Machine-learning estimates for materials that may not exist (not simulated directly):

Ia-3 Gd2O3(110) on Cmc21 Al4CO4(010) was studied in ML-r2SCAN+rVV10, where its closest atomic contact across the interface equals 1.84 Å. BiIn5Mg2 (space group Pbam, no. 55) was studied in ML-DFT (r2SCAN), where its VLT (10 nm film) equals 14.3 %. Within ML-r2SCAN+rVV10 with HSE06 band edges, a Zr_Y center in BiSe3Y (space group P21/m, no. 11) (growth conditions giving the lowest defect formation energy) (remark: further charges may be stable) is found to have an E_form at the VBM (q = +1) of -0.76 eV. Within ML-DFT (r2SCAN), Ca2Mg6Sn3 (space group P-62m, no. 189) is found to have a reflectivity for light of wavelength 650 nm of 52.9 %.